Values estimated by a neural network (not calculations)

crystal	space group	system	theory	remark	acceptor ionization energy (0/−1) [eV]
CdGa4As4Se	R3m	Sb on As's site	ML-DD-RSH-CAM	further charges may be stable	1.6
barium orthosilicate	P2_1/c, No. 14	point defect K_{Ba}	ML-DD-RSH-CAM	further charges may be stable	2.1